Properties predicted by machine learning for known or invented materials:

With ML-r2SCAN with HSE06 band edges, we obtain for v_Se in LuCuSe2 in P3m1 (in the growth that favours it most) (remark: further charges may be stable) an E_form at the VBM (q = 0) of 3.1 eV.
Calculations on Mg_Sc in Sc4C3 in I-43d (in the growth that favours it most) with ML-r2SCAN with HSE06 band edges (remark: further charges may be stable) yield an E_form at the VBM (q = 0) of 1.0 eV.
Calculations on Mg_Ga in chalcopyrite Ga0.5Al0.5N (in the growth that favours it most) with ML-r2SCAN with HSE06 band edges (remark: further charges may be stable) yield an E_form at the VBM (q = 0) of 2.2 eV.
Calculations on Mg on Ca's site in Ca4MgTi2N6 in Fddd (in the growth that favours it most) with ML-r2SCAN with HSE06 band edges (remark: further charges may be stable) yield an E_form at the VBM (q = 0) of 0.6 eV.
Calculations on Li_Cd in ordered Mg0.5Hg0.25Cd0.25Se in I-42m (in the growth that favours it most) with ML-r2SCAN+rVV10 with HSE06 band edges (remark: further charges may be stable) yield an E_form at the VBM (q = 0) of 1.0 eV.
With ML-r2SCAN with HSE06 band edges, we obtain for B vacancy in PtAs4B4 in P1 (in the growth that favours it most) (remark: further charges may be stable) an E_form at the VBM (q = 0) of 2.2 eV.
Calculations on H_i in ordered Hg0.5Cd0.5Te in Pmn21 (in the growth that favours it most) with ML-r2SCAN+rVV10 with HSE06 band edges (remark: further charges may be stable) yield an E_form at the VBM (q = 0) of 1.8 eV.
With ML-r2SCAN with HSE06 band edges, we obtain for Mg_Pr in LiPrO2 in P21/c (in the growth that favours it most) (remark: further charges may be stable) an E_form at the VBM (q = 0) of 2.4 eV.
Calculations on Al_B in BAl2P3 in Cc (in the growth that favours it most) with ML-r2SCAN with HSE06 band edges (remark: further charges may be stable) yield an E_form at the VBM (q = 0) of 0.5 eV.
Calculations on Li_Cd in ordered Mg0.4Cd0.6Te0.2S0.8 in I-4m2 (in the growth that favours it most) with ML-r2SCAN+rVV10 with HSE06 band edges (remark: further charges may be stable) yield an E_form at the VBM (q = 0) of 0.8 eV.
With ML-r2SCAN with HSE06 band edges, we obtain for Ge_P in RaSi7P10 in P1 (in the growth that favours it most) (remark: further charges may be stable) an E_form at the VBM (q = 0) of 0.9 eV.
With ML-r2SCAN with HSE06 band edges, we obtain for P vacancy in Sr2PF in Fd-3m (in the growth that favours it most) (remark: further charges may be stable) an E_form at the VBM (q = 0) of 1.3 eV.
With ML-r2SCAN+rVV10 with HSE06 band edges, we obtain for Bi_As in ordered GaSb0.5As0.5 in P-4m2 (in the growth that favours it most) (remark: further charges may be stable) an E_form at the VBM (q = 0) of 0.2 eV.
With ML-r2SCAN+rVV10 with HSE06 band edges, we obtain for Mg on Tm's site in KTmS2 in R-3m (in the growth that favours it most) (remark: further charges may be stable) an E_form at the VBM (q = 0) of 1.1 eV.
Calculations on N on O's site in Bi2O3 in Pccn (in the growth that favours it most) with ML-r2SCAN with HSE06 band edges (remark: further charges may be stable) yield an E_form at the VBM (q = 0) of 3.2 eV.
Calculations on interstitial H in Cs2VOF5 in I4mm (in the growth that favours it most) with ML-r2SCAN with HSE06 band edges (remark: further charges may be stable) yield an E_form at the VBM (q = 0) of 0.6 eV.